These calculated values have been blurred a little, so none is exact.

The approximate r2SCAN+rVV10 with HSE06 band edges electron barrier from SrHfO3 into BiS2 for C2/m BiS2(10-1) on Pnma SrHfO3(010) is -2.21 eV.
Evaluating the electron barrier from MnPS3 into ZnCN2 for tetragonal ZnCN2(100) on monoclinic MnPS3(001) with approximate r2SCAN+rVV10 with HSE06 band edges gives 2.76 eV.
The approximate r2SCAN+rVV10 with HSE06 band edges number for the electron barrier from SrTiO3 into NaMgF3 of orthorhombic perovskite NaMgF3(010) on cubic SrTiO3(100) is about 2.0 eV.
Our approximate r2SCAN+rVV10 with HSE06 band edges estimate of the electron barrier from InS into AlN for P63mc AlN(0001)A on Pnnm InS(101) is about 2.27 eV.
The approximate r2SCAN+rVV10 with HSE06 band edges data give the electron barrier from TiNiSn into LaN for cubic LaN(100) on cubic TiNiSn(100) as -0.5 eV.
In this work, the electron barrier from Al4CO4 into MgO for rock-salt MgO(100) on orthorhombic Al4CO4(010) at the approximate r2SCAN+rVV10 with HSE06 band edges level is 1.7 eV.
When cubic RbGeI3(110) on cubic AlAs(110) is treated with approximate r2SCAN+rVV10 with HSE06 band edges, the electron barrier from AlAs into RbGeI3 is about -2.0 eV.
This section concerns rhombohedral Sr3P2O8(01-12) on tetragonal CuAlS2(110), whose electron barrier from CuAlS2 into Sr3P2O8 in approximate r2SCAN+rVV10 with HSE06 band edges is about 1.47 eV.
In the approximate r2SCAN+rVV10 with HSE06 band edges description of Fd-3m ZnGa2O4(110) on F-43m GaAs(110), the electron barrier from GaAs into ZnGa2O4 is -0.06 eV.
Method: approximate r2SCAN+rVV10 with HSE06 band edges; property: electron barrier from HgCdTe2 into In4Te3; structure: orthorhombic In4Te3(010) on tetragonal HgCdTe2(100) [zincblende (110)]; value: about 0.09 eV.
Estimated electron barrier from NaTmS2 into Te for P3121 Te(10-10) on R-3m NaTmS2(10-14) (remark: 4f levels left out) (approximate r2SCAN+rVV10 with HSE06 band edges): -1.5 eV.
Density functional theory with approximate r2SCAN+rVV10 with HSE06 band edges puts the electron barrier from Sr3GeO into CaMoO4 for tetragonal CaMoO4(001) on orthorhombic Sr3GeO(010) at -0.67 eV.
Approximate r2SCAN+rVV10 with HSE06 band edges predicts the electron barrier from Ar into Bi2O3 for monoclinic Bi2O3(11-1) on cubic Ar(111) to be about -1.64 eV.
Applied to hexagonal GaN(10-10) on monoclinic ScNbO4(010), approximate r2SCAN+rVV10 with HSE06 band edges gives the electron barrier from ScNbO4 into GaN as about 0.21 eV.
In the case of cubic Y3Al5O12(110) on rhombohedral CsGeI3(11-20), the electron barrier from CsGeI3 into Y3Al5O12 from approximate r2SCAN+rVV10 with HSE06 band edges is 3.85 eV.
Within the approximate r2SCAN+rVV10 with HSE06 band edges approximation, the electron barrier from NiWO4 into ScAlO3 for orthorhombic ScAlO3(110) on wolframite NiWO4(010) takes the value 1.74 eV.
What does approximate r2SCAN+rVV10 with HSE06 band edges give for the electron barrier from Pb3O4 into BeSe of cubic BeSe(100) on orthorhombic Pb3O4(100)? about 2.53 eV.
